Machine-learning estimates for materials that may not exist (not simulated directly).

Calculations on CuZn(110) on MgF2(110) (rutile structure) with ML-r2SCAN+rVV10 (remark: this method failed a lab check) yield a min(W_sep, 2γ_metal) of 0.47 J/m^2. Calculations on W (110) on IrO₂ (110) with ML-r2SCAN+rVV10 (remark: this method failed a lab check) yield a min(W_sep, 2γ_metal) of 4.2 J/m^2.